Estimates, from a fitted model

The material of interest, Co3Ga2B5, has an ML-estimated hardness of 1514 HV.

The material of interest, Bi2YBr6Cl3, has an ML-estimated hardness of 24.6 HV.

The material of interest, Nd2O2.91S0.09, has an ML-estimated hardness of 836 HV.